ML-r2SCAN and r2SCAN+rVV10 gives TlBi5S8 [F-43m] a static dielectric constant of 33.1.

ML-r2SCAN predicts that PbSm2HfO7 [P21/c] has a heat of formation of -3.06 eV/atom.

ML-HSE06 predicts that tetragonal O₄SbSc [I4̄m2, #119] has an estimated VBM–CBM gap of 4.35 eV.

ML-r2SCAN gives the rhombohedral IrO₁₂Sc₆ (0001) surface [R3̄, #148] (from the bulk band edges) an ionization energy of 6.49 eV.

ML-r2SCAN gives triclinic AgAs₂LiS₂Se₂ [P1̄, #2] a rigidity modulus of 11.8 GPa.

ML-HSE06 predicts that Ca9Ge9Sb2PN15 [C2221] has an estimated VBM–CBM gap of 2.05 eV.

ML-r2SCAN predicts that the crystalline Ru₃Al–a-HfO₂ interface (remark: a learned potential made the glass) has a W_sep (unrelaxed) of 1.83 J m⁻².

ML-r2SCAN predicts that Y2Ga2Al [Immm] has a heat of formation of -0.68 eV/atom.

ML-r2SCAN predicts that the (101) surface of CuGeO2 [Pmna] has an ionization energy of 5.35 eV.

ML-r2SCAN gives CsSnBi [Cmc21] an estimated VBM–CBM gap of 0.73 eV.

ML-r2SCAN gives the trigonal As₂HfK₂O₈ (0001) surface [P3̄, #147] an E_surf of 0.26 J m⁻².

ML-r2SCAN+rVV10 predicts that monolayer PbI2 on Ni(111) has a Wad (unrelaxed) of 0.59 J m⁻².

ML-r2SCAN gives the WSi–a-Al₂O₃ interface (remark: a learned potential made the glass; this method failed a lab check) an effective work function of the metal on the dielectric of 4.19 eV.

ML-HSE06 predicts that the (001) surface of La3GdO7 [Cmcm] (from the bulk band edges) has an ionization energy of 5.81 eV.

ML-r2SCAN predicts that the orthorhombic AlPdRh₃Sr₉Zn (103) surface [Imma, #74] has an E_surf of 0.54 J m⁻².

ML-r2SCAN+U gives La10Zn6O21 [Pm] an electronic dielectric constant of 4.33.

ML-r2SCAN+rVV10 gives rhombohedral Dy₂Ge₆Se₉ [R3̄m, #166] an electron effective mass m* of 0.29 m_e.

ML-r2SCAN+rVV10 with HSE06 band edges gives a film of manganese bismuth (101̄0) (P6₃/mmc) on aluminum antimonide (110) (F4̄3m) (remark: this method failed a lab check) a ΦBn of 0.96 eV.

ML-HSE06 predicts that a substitutional Al impurity at the Mg site in monoclinic MgP₂O₆ (magnesium metaphosphate) [C2/c, #15] (remark: further charges may be stable) has a (+/0) level relative to the valence band maximum of 6.60 eV.

ML-HSE06+SOC gives the junction between gallium antimonide and Al₀.₃₁₂₅In₀.₆₈₇₅P grown on GaSb(001) (remark: this method failed a lab check) a valence band offset Ev(GaSb) − Ev(In₀.₆₈₇₅Al₀.₃₁₂₅P) of 0.85 eV.

ML-DD-RSH-CAM gives a substitutional Cu impurity at the Mg site in tetragonal FMg₂N [I4₁/amd, #141] (remark: further charges may be stable) a (+/0) level relative to the valence band maximum of 1.30 eV.

ML-r2SCAN+rVV10 gives tetragonal Br₇Cs₃Sr₂ [I4/mmm, #139] an electron effective mass m* of 0.39 m_e.

ML-r2SCAN predicts that the amorphous SiO₂/HfO₂ interface modified by an oxide layer of 75 at.% Tb and 25 at.% Be on a cation basis (remark: a learned potential made the glass; this method failed a lab check; the HfO2 is largely crystalline) has a gate threshold voltage shift of -0.330 V.

ML-r2SCAN+rVV10 gives YGe₃ (010) (Cmcm) on barium telluride (100) (Fm3̄m) (remark: this method failed a lab check) an interface separation energy of 0.81 J m⁻².

ML-HSE06 gives Ce on Hg's site in HgGa4As4Se [R3m] (remark: further charges may be stable) a (+/0) level relative to the valence band maximum of 0.90 eV.

ML-r2SCAN+rVV10 gives Pb2S3 [R-3m] a bulk modulus of 37.1 GPa.

ML-r2SCAN gives amorphous 65ZrO₂–35SrO (mol%) (remark: a learned potential made the glass) a low-frequency dielectric constant of 18.7.

ML-r2SCAN predicts that monoclinic Cu₅Ge₄Pa₂Sc [C2, #5] has a rigidity modulus of 63 GPa.

ML-r2SCAN+rVV10 gives rhombohedral CaCeP₄PuSr [R3̄m, #166] a direction-averaged phonon thermal conductivity of the isotopically pure crystal at 300 K from the Boltzmann transport equation with r2SCAN of 8.7 W/m·K.

ML-r2SCAN predicts that rhombohedral BiCaO₆Rh₂ [R3, #146] has a bulk modulus of 161 GPa.

ML-r2SCAN gives monoclinic Si₆Ti₅V [C2/m, #12] a heat of formation of -0.68 eV/atom.

ML-r2SCAN+rVV10 gives amorphous 89SrO–11SiO₂ (mol%) (remark: a learned potential made the glass) a formation energy E_f of -3.03 eV/atom.